Learned estimates of DFT results for real and hypothetical materials (not calculations)

Q: What does ML-r²SCAN shifted to the HSE06 gap give for Cs2Zr2InCuN6 (space group Cmcm)?
A: The refractive index at 589 nm (along c) is 2.90.

Task: estimate the ML-r²SCAN shifted to the HSE06 gap result for NaTaO3 (space group Cmcm).
Answer: refractive index at 589 nm (along c) 2.12

Q: What does ML-r²SCAN shifted to the HSE06 gap give for MgZnS2 (space group P-4m2)?
A: The refractive index at 589 nm (along c) is 2.20.

Task: estimate the ML-r²SCAN shifted to the HSE06 gap + spin-orbit coupling result for Rb3Cu3P2 (space group R-3m).
Answer: refractive index at 589 nm (along c) 2.93

Task: estimate the ML-r²SCAN shifted to the HSE06 gap result for Cs2IrH5 (space group I4mm).
Answer: refractive index at 589 nm (along c) 1.83

Q: What does ML-r²SCAN+U shifted to the HSE06 gap give for CrSnNbO6 (space group P42nm)?
A: The refractive index at 589 nm (along c) is 2.33.

Q: What does ML-r²SCAN+rVV10 shifted to the HSE06 gap give for C4H3N3O4Zn (space group Pca21)?
A: The refractive index at 589 nm (along c) is 1.75.

Task: estimate the ML-r²SCAN shifted to the HSE06 gap result for K3Al2CrS6O24 (space group C222).
Answer: refractive index at 589 nm (along c) 1.57

Q: What does ML-r²SCAN shifted to the HSE06 gap give for Li2Mg6Zn4Cu3B5S20 (space group I-4)?
A: The refractive index at 589 nm (along c) is 2.28.

Task: estimate the ML-r²SCAN+rVV10 shifted to the HSE06 gap result for MnGeF8 (space group C2/m).
Answer: refractive index at 589 nm (along c) 1.62

Task: estimate the ML-r²SCAN shifted to the HSE06 gap result for MnGe2O4 (space group P42/mbc).
Answer: refractive index at 589 nm (along c) 2.14

Task: estimate the ML-r²SCAN+rVV10 shifted to the HSE06 gap result for SiGeSe4 (space group P-1).
Answer: refractive index at 589 nm (along c) 2.65

Task: estimate the ML-r²SCAN shifted to the HSE06 gap + spin-orbit coupling result for Na3Ac3Zn2Bi3H7 (space group P1).
Answer: refractive index at 589 nm (along c) 3.69

Task: estimate the ML-r²SCAN+rVV10 shifted to the HSE06 gap result for Cs5BiO (space group Immm).
Answer: refractive index at 589 nm (along c) 2.91

Task: estimate the ML-r²SCAN+rVV10 shifted to the HSE06 gap result for Cs6ScSb3 (space group P21/m).
Answer: refractive index at 589 nm (along c) 3.40

Q: What does ML-r²SCAN shifted to the HSE06 gap give for ZnAl4As4Te (space group R3m)?
A: The refractive index at 589 nm (along c) is 3.15.

Task: estimate the ML-r²SCAN+rVV10 shifted to the HSE06 gap result for C12H30F3CoBr6 (space group R-3).
Answer: refractive index at 589 nm (along c) 1.72

Task: estimate the ML-r²SCAN shifted to the HSE06 gap result for Ca2BeZr2O7 (space group P-421m).
Answer: refractive index at 589 nm (along c) 1.96

Task: estimate the ML-r²SCAN+U shifted to the HSE06 gap result for Ni2Bi2BrClF12 (space group P-1).
Answer: refractive index at 589 nm (along c) 1.77

Task: estimate the ML-r²SCAN+U shifted to the HSE06 gap result for BaSrNi4V4O16 (space group I-4c2).
Answer: refractive index at 589 nm (along c) 2.18

Q: What does ML-r²SCAN shifted to the HSE06 gap + spin-orbit coupling give for LiLuTeS (space group P3m1)?
A: The refractive index at 589 nm (along c) is 2.47.

Task: estimate the ML-r²SCAN shifted to the HSE06 gap result for NaPaO3 (space group P6322).
Answer: refractive index at 589 nm (along c) 1.94

Task: estimate the ML-r²SCAN shifted to the HSE06 gap result for CsUPuO6 (space group Imma).
Answer: refractive index at 589 nm (along c) 2.15

Q: What does ML-r²SCAN shifted to the HSE06 gap give for tin selenide (space group Fddd)?
A: The refractive index at 589 nm (along c) is 5.20.